Estimated by a model fitted to DFT

With estimated HSE06, we obtain for lanthanum at the molybdenum position complexed with carbon at the sulfur position in molybdenite (MoS2) [P63/mmc] a binding energy of the complex (positive if bound) for neutral pair from neutral constituents of 1.09 eV.
Calculations on Ti on Mg's site next to Ti on Mg's site in MgO [Fm-3m] with ML-HSE06 yield a binding energy of the complex (positive if bound) for Ti_Mg^× + Ti_Mg^• ⇌ (Ti_Mg-Ti_Mg)^• of 0.42 eV.
With ML-HSE06, we obtain for antimony at the gallium position complexed with carbon at the phosphorus position in zinc blende GaP [F-43m] a binding energy of the complex (positive if bound) for C_P′ + Sb_Ga^•• ⇌ (C_P-Sb_Ga)^• of 1.07 eV.
Calculations on diffusion of interstitial calcium in orthorhombic YF3 [Pnma] (q = +2) with ML-estimated r2SCAN yield a migration barrier of 1.58 eV.
Calculations on tin at the gallium position complexed with chlorine at the antimony position in zinc blende GaSb [F-43m] with estimated HSE06 yield a binding energy of the complex (positive if bound) for Cl_Sb^× + Sn_Ga^• + 2 e⁻ ⇌ (Cl_Sb-Sn_Ga)′ of 0.75 eV.
With estimated HSE06, we obtain for a vanadium interstitial complexed with a hydrogen interstitial in anatase TiO2 [I41/amd] (remark: shallow levels aren't counted) a trap level E_t − E_v (3+/4+) of 2.6 eV.
Calculations on Cl on Si's site next to interstitial H in 3C-SiC [F-43m] with ML-predicted HSE06 yield a binding energy of the complex (positive if bound) for Cl_Si^• + H_i′ ⇌ (Cl_Si-H_i)^× of 1.84 eV.
Calculations on a hydrogen interstitial complexed with tungsten at the silicon position in zircon-type HfSiO4 with surrogate HSE06 (remark: shallow levels aren't counted) yield a trap level E_t − E_v (1−/0) of 5.2 eV.
With estimated HSE06, we obtain for manganese at the hafnium position complexed with beryllium at the hafnium position in ordered Hf0.5Zr0.5O2 [Pc] (atomically ordered alloy) a binding energy of the complex (positive if bound) for Fermi level at the host's own trapped hole's level of 0.37 eV.
Calculations on a chlorine interstitial complexed with tungsten at the aluminum position in α-Al2O3 [R-3c] with ML-predicted HSE06 (remark: shallow levels aren't counted) yield a trap level E_t − E_v (0/1+) of 4.18 eV.
With ML-predicted HSE06, we obtain for a carbon interstitial complexed with phosphorus at the zinc position in wurtzite ZnO a binding energy of the complex (positive if bound) for P_Zn^• + C_i^× ⇌ (P_Zn-C_i)^• of 1.64 eV.
With ML-HSE06, we obtain for a cobalt interstitial complexed with calcium at the aluminum position in wurtzite AlN [P63mc] (remark: shallow levels aren't counted) a trap level E_t − E_v (0/1+) of 2.28 eV.